Properties predicted by machine learning for known or invented materials

1. Nb$_{2}$O$_{5}$Si (C2/m): ML-r2SCAN+U (remark: without LO-TO splitting) maximum zone-center phonon frequency (no LO-TO splitting) 944 cm^-1
2. CrO$_{3}$SbTe$_{3}$Ti (P-1): ML-r2SCAN+U (remark: without LO-TO splitting) maximum zone-center phonon frequency (no LO-TO splitting) 605 cm^-1